Neural-network predictions for known or invented materials (not simulated directly).

crystal, symmetry, theory, compression modulus [GPa]
CrSn5Te8, P-3m1, ML-r2SCAN+rVV10, 35
Rb2Mn(SiO4)2·6H2O, "P21/c, No. 14", ML-r2SCAN+U, 31
Zn2MoTc2N6, P1, ML-r²SCAN, 212
Ba5Si2N6, P212121, ML-r²SCAN, 69
Rh-Pt-Ga compound Rh2PtGa, "P4/mmm, No. 123", ML-r²SCAN, 241
Mo7B2, C2/m, ML-r²SCAN, 283
Al3Cd4Ag4BiO3, "Cm, No. 8", ML-r²SCAN, 80
GdBi3O6, Cm, ML-r2SCAN+rVV10, 61
LaNiCuGaSn, P4/nmm, ML-r²SCAN, 97
Li3Al11Ni6Ir2Rh6, "P4/mmm, No. 123", ML-r²SCAN, 179
Cs3SbTe3, P213, ML-r2SCAN+rVV10, 11
Bi3SbTe6, "P21/m, No. 11", ML-r2SCAN+rVV10, 26